Estimates, from a fitted model

# ML-estimated melting point [kelvins]; ML-estimated Young modulus [GPa]; ML-estimated formation enthalpy [eV/atom]
Pd3Si: 1500 170 -0.62
AgPS2: 820 35 -0.26
Ba0.27F2Zn0.73: 1200 77 -3.1
cubic Cl6HoK3 (#225): 1000 22 -2.4
MoI4: 720 22 -0.28
AlAu: 1200 120 -0.41
HfTi2: 1900 120 -0.03
NdMn: 1200 50 -0.04
Zn4Co3: 1100 150 -0.11
PdCl3 (P63/m): 470 23 -0.55
Rb4NiCl6: 820 20 -1.9
F: 78 9 -0.22
MgO6: 540 51 -0.70
Li3V4Co3O16: 1300 120 -2.1
thallic chloride: 440 16 -0.8
ZnScGaTe4: 1200 44 -0.79
HfAu3: 1800 150 -0.53
Ce2Ni3Ge5: 1400 140 -0.70
vanadium(V) chloride: 320 15 -1.1
Li2MgGe: 1200 80 -0.42
YbClO3: 820 53 -1.6
Hf2O7Sr3: 2700 200 -3.6
YbSiAu2: 1400 90 -0.62
SmGd3Sc6Se15: 1700 80 -2.0
Pt3S: 1300 120 -0.12
ScGaIr2: 2100 270 -0.9
ClEu: 1300 40 -2.1
CsF3Pd: 1100 53 -2.2
BrCl5: 190 11 -0.14
orthorhombic Pb3Ca2Br2O4 (#51): 1200 44 -1.9
hexagonal NdV6Sn6 (#191): 1600 180 -0.28
Ti6Cl2O11: 1700 120 -3.1